a-GeSeS (atomic ratio Ge:Se:S = 25:34:41) was studied in ML-r2SCAN+rVV10 (remark: a learned potential made the glass), where its energy of formation equals -0.17 eV/atom.

amorphous MoTiNb alloy (atomic ratio Mo:Ti:Nb = 65:21:14) was studied in ML-r²SCAN (remark: a learned potential made the glass), where its energy of formation equals 0.20 eV/atom.

a-La$_{26.8}$Zr$_{8.7}$Si$_{2.3}$O$_{62.2}$ was studied in ML-r2SCAN+rVV10 (remark: a learned potential made the glass), where its energy of formation equals -3.68 eV/atom.

Within ML-r2SCAN+rVV10, a-Si–Ti–Ca–O–N (24.2 at.% Si, 11 at.% Ti, 8.8 at.% Ca, 9.5 at.% O and 46.5 at.% N) (remark: a learned potential made the glass) is found to have an energy of formation of -1.62 eV/atom.

a-SiP (atomic ratio Si:P = 76:24) was studied in ML-r²SCAN (remark: a learned potential made the glass), where its energy of formation equals 0.08 eV/atom.

Within ML-r2SCAN+rVV10, amorphous Sb70Al17Ge13 oxide (remark: a learned potential made the glass) is found to have an energy of formation of -1.71 eV/atom.

Within ML-r2SCAN+rVV10, a-Si$_{21.7}$Zr$_{11.7}$O$_{66.7}$ (remark: a learned potential made the glass) is found to have an energy of formation of -3.17 eV/atom.

Within ML-r2SCAN+rVV10, a-Al$_{20.8}$Y$_{10.4}$Si$_{7.3}$O$_{61.5}$ (remark: a learned potential made the glass) is found to have an energy of formation of -3.35 eV/atom.

amorphous Co95Si5 oxide was studied in ML-r2SCAN+rVV10 (remark: a learned potential made the glass), where its energy of formation equals -1.62 eV/atom.

Within ML-r2SCAN+rVV10, a-SiC$_{0.316}$ (mass density 1.994 g cm⁻³) (remark: a learned potential made the glass) is found to have an energy of formation of 0.40 eV/atom.

a-Hf$_{30.5}$Al$_{2}$La$_{1.4}$O$_{66.1}$ was studied in ML-r2SCAN+rVV10 (remark: a learned potential made the glass), where its energy of formation equals -3.71 eV/atom.

amorphous P89Sn6W5 oxide was studied in ML-r2SCAN+rVV10 (remark: a learned potential made the glass), where its energy of formation equals -2.18 eV/atom.

Within ML-r2SCAN+rVV10, a-SbTe (atomic ratio Sb:Te = 14:86) (remark: a learned potential made the glass) is found to have an energy of formation of 0.08 eV/atom.

Within ML-r2SCAN+rVV10, amorphous B40Si35C25 at 2.218 g/cm³ (remark: a learned potential made the glass) is found to have an energy of formation of 0.36 eV/atom.

Within ML-r2SCAN+rVV10, amorphous H33Ba38N29 at 2.596 g/cm³ (remark: a learned potential made the glass) is found to have an energy of formation of -0.71 eV/atom.

a-Al$_{21.5}$Ga$_{10.1}$Zn$_{5.9}$Mg$_{4.6}$O$_{57.9}$ was studied in ML-r2SCAN+rVV10 (remark: a learned potential made the glass), where its energy of formation equals -2.68 eV/atom.

a-Si$_{21.4}$B$_{8.3}$K$_{6.3}$Na$_{3.6}$O$_{60.3}$ was studied in ML-r2SCAN+rVV10 (remark: a learned potential made the glass), where its energy of formation equals -2.76 eV/atom.

Within ML-r2SCAN+rVV10, a-Si$_{23.2}$Ti$_{5.8}$Al$_{5.1}$O$_{65.8}$ (remark: a learned potential made the glass) is found to have an energy of formation of -3.03 eV/atom.

Within ML-r2SCAN+rVV10, amorphous Ni77Co14Si9 at 2.232 g/cm³ (remark: a learned potential made the glass) is found to have an energy of formation of 0.08 eV/atom.

Within ML-r²SCAN, amorphous CaTaHf alloy (atomic ratio Ca:Ta:Hf = 66:21:13) (remark: a learned potential made the glass) is found to have an energy of formation of 0.28 eV/atom.

Within ML-r2SCAN+rVV10, a-Sn$_{16.1}$Zn$_{14.9}$Zr$_{7.3}$O$_{61.7}$ (remark: a learned potential made the glass) is found to have an energy of formation of -2.11 eV/atom.

amorphous CoScGe alloy (atomic ratio Co:Sc:Ge = 63:17:20) was studied in ML-r²SCAN (remark: a learned potential made the glass), where its energy of formation equals -0.14 eV/atom.

amorphous FeWB alloy (atomic ratio Fe:W:B = 68:15:17) was studied in ML-r²SCAN (remark: a learned potential made the glass), where its energy of formation equals 0.14 eV/atom.

a-SbSeS (atomic ratio Sb:Se:S = 52:28:20) was studied in ML-r2SCAN+rVV10 (remark: a learned potential made the glass), where its energy of formation equals -0.11 eV/atom.

a-CTeH (atomic ratio C:Te:H = 11:73:16, mass density 2.079 g cm⁻³) was studied in ML-r2SCAN+rVV10 (remark: a learned potential made the glass), where its energy of formation equals 0.17 eV/atom.

Within ML-r2SCAN+rVV10, a-InGeSeS (atomic ratio In:Ge:Se:S = 9:50:29:12) (remark: a learned potential made the glass) is found to have an energy of formation of -0.13 eV/atom.

Within ML-r2SCAN+rVV10, a-Ti$_{25.7}$Sr$_{11.5}$O$_{62.8}$ (remark: a learned potential made the glass) is found to have an energy of formation of -3.38 eV/atom.

amorphous MnCoIn alloy (atomic ratio Mn:Co:In = 52:33:15) was studied in ML-r²SCAN (remark: a learned potential made the glass), where its energy of formation equals 0.13 eV/atom.

amorphous Si44Al22Mg21Zr13 oxynitride with 30% N was studied in ML-r2SCAN+rVV10 (remark: a learned potential made the glass), where its energy of formation equals -2.51 eV/atom.

a-Al–La–O–N (22.7 at.% Al, 18.6 at.% La, 52.3 at.% O and 6.5 at.% N) was studied in ML-r2SCAN+rVV10 (remark: a learned potential made the glass), where its energy of formation equals -3.23 eV/atom.

amorphous W74Pt22Zr4 was studied in ML-r²SCAN (remark: a learned potential made the glass), where its energy of formation equals 0.19 eV/atom.

Within ML-r2SCAN+rVV10, a-Zr$_{29.8}$Ba$_{5.3}$O$_{64.9}$ (remark: a learned potential made the glass) is found to have an energy of formation of -3.63 eV/atom.